Surrogate-model predictions

NbIr3(111)/ZrMo2(111) stack by ML-estimated r2SCAN+rVV10 -> work of separation 5.8 J m-2